# Predictions of a model fitted to DFT for real and hypothetical materials

Y$_{3}$MnO$_{6}$ (012) (No. 2), from the bulk band edges by ML-HSE06 => ionization potential (IP) 6.14 eV
Ca$_{6}$Zn$_{3}$Ga$_{16}$Sb$_{8}$P$_{14}$ (110) (No. 63), from the bulk band edges by ML-r2SCAN+rVV10 => ionization potential (IP) 4.29 eV
Ba$_{2}$LaCu$_{5}$S$_{6}$ (10$\bar{1}$) (No. 12), from the bulk band edges by ML-HSE06 => ionization potential (IP) 4.69 eV
TlInP$_{2}$S$_{7}$ (22$\bar{1}$) (No. 5), from the bulk band edges by ML-HSE06 => ionization potential (IP) 6.72 eV
Al(NO$_{3}$)$_{2}$F (001) (No. 76), from the bulk band edges by ML-HSE06 => ionization potential (IP) 9.96 eV
barium titanate (BaTiO$_{3}$) (No. 221), (221) surface plane, from the bulk band edges by ML-HSE06 => ionization potential (IP) 6.72 eV
C$_{7}$H$_{3}$CsN$_{2}$S$_{6}$ (111) (No. 14), from the bulk band edges by ML-r2SCAN+rVV10 => ionization potential (IP) 5.03 eV
Ca$_{7}$SrTi$_{8}$O$_{24}$ (100) (No. 107), from the bulk band edges by ML-HSE06 => ionization potential (IP) 6.83 eV
NiAl$_{2}$S$_{4}$ (0001) (No. 164), from the bulk band edges by ML-HSE06 => ionization potential (IP) 5.49 eV
LiPO$_{2}$S (010) (No. 2), from the bulk band edges by ML-r2SCAN+rVV10 => ionization potential (IP) 6.81 eV
BaNi(SeO$_{4}$)$_{2}$ (2$\bar{1}$$\bar{1}$3) (No. 148), from the bulk band edges by ML-HSE06 => ionization potential (IP) 8.79 eV
NaMgP (F-43m), (110) surface, from the bulk band edges by ML-r2SCAN => ionization potential (IP) 4.32 eV
Sc$_{2}$UO$_{6}$ (212) (No. 136), from the bulk band edges by ML-HSE06 => ionization potential (IP) 7.74 eV
ZrMoO4 (I41/a), (001) surface, from the bulk band edges by ML-HSE06 => ionization potential (IP) 6.36 eV
RbCrAs$_{2}$Se$_{7}$ (11$\bar{1}$) (No. 5), from the bulk band edges by ML-HSE06 => ionization potential (IP) 5.67 eV
Na$_{5}$WSbSe$_{8}$ (100) (No. 119), from the bulk band edges by ML-HSE06 => ionization potential (IP) 6.08 eV
Ag$_{2}$LiAlF$_{6}$ (10$\bar{1}$) (No. 14), from the bulk band edges by ML-HSE06 => ionization potential (IP) 7.91 eV
Ra$_{2}$ScTaO$_{6}$ (210) (No. 225), from the bulk band edges by ML-HSE06 => ionization potential (IP) 5.72 eV
lead hafnate (PbHfO$_{3}$) (No. 148), (0001) surface plane, from the bulk band edges by ML-r2SCAN+rVV10 => ionization potential (IP) 4.86 eV
YGa$_{4}$N$_{5}$ (010) (No. 36), from the bulk band edges by ML-HSE06 => ionization potential (IP) 5.19 eV
MgCrRhS4 (Imma), (121) surface, from the bulk band edges by ML-r2SCAN+rVV10 => ionization potential (IP) 5.81 eV
Sr2SiO3Cl2 (I4/m), (100) surface, from the bulk band edges by ML-HSE06 => ionization potential (IP) 6.71 eV
Bi$_{2}$NiZrO$_{6}$ (010) (No. 14), from the bulk band edges by ML-r2SCAN+U => ionization potential (IP) 5.87 eV
BaAgGaTe$_{3}$ (100) (No. 11), from the bulk band edges by ML-r2SCAN+rVV10 => ionization potential (IP) 4.60 eV